Estimates for ideal, clean interfaces

crystal, functional, remark, result
N-terminated ditantalum nitride (−12−11)/sodium(110) interface, surrogate r²SCAN+rVV10, "this method has passed no lab check, and failed one on pairs that react", work of separation (WoS) 1.09 J/m2
cubic tetrairon nitride (100) on top of orthorhombic Bi2GeO5(100), surrogate r²SCAN+rVV10, this method failed a lab check: work of separation, work of interfacial separation 3.13 J/m2
cubic YRh2(111) on top of trigonal IrGe4(0001), surrogate r²SCAN+rVV10, -, work of interfacial separation 3.6 J/m2
tetragonal Mo5Ge3(100) on top of monoclinic titanium trisulfide (10-1), surrogate r²SCAN+rVV10, this method failed a lab check: work of separation, work of interfacial separation 1.63 J/m2